Learned estimates of DFT results (not simulated directly)

* NiPRhSe2 [P63/mmc]: ML-DFT (r2SCAN) average volume per atom 17.0 Å³/atom